| crystal | symmetry | functional | coefficient α of the linear-in-k spin splitting in the conduction band [eV Å] |
|---|---|---|---|
| Sr3Ti2O7 | No. 36 | ML-r2SCAN + spin-orbit coupling | 0.060 |